Estimated by a model fitted to DFT

formula & case & theory & remark & result \\
\hline
monoclinic HfO2 & nearest-neighbour configuration of the C_O substitutional defect and Na substituting for Hf & estimated HSE06 & - & fixed-charge binding energy (q = -3) 0.59 eV \\
4H-SiC & defect pair of substitutional vanadium on the silicon site and chlorine at an interstitial site & ML-predicted HSE06 hybrid DFT & shallow levels aren't counted & E(2+/+) - E_VBM 0.61 eV \\